Estimates for ideal, clean interfaces

Compound; Functional; Interfacial work of separation [J/m^2]
hexagonal YGa2(0001) on an anti-ThCr2Si2-type Gd2BiO2(101) substrate; ML-r2SCAN+rVV10; 2.28
β-YSF(10-10) on a cubic KTaO3(110) substrate; ML-r2SCAN+rVV10; 1.22